| compound | symmetry | theory | remark | predicted least direct gap with spin-orbit coupling [eV] |
|---|---|---|---|---|
| KPrTe2 | R-3m, no. 166 | ML-r2SCAN+rVV10 | 4f levels left out | 2.09 |
| Ag2TeBr6 | P-31m, no. 162 | ML-HSE06 | - | 2.38 |
| La2Cu2TeSeF2 | P4mm, no. 99 | ML-HSE06 | - | 1.78 |
| NaMo2AsO8 | C2/c, no. 15 | ML-HSE06 | - | 3.61 |